{"compound": "C14H19AgO5", "space_group": "P1, no. 1", "method": "ML-r2SCAN+rVV10", "pressure derivative of the band gap [meV/GPa]": -85}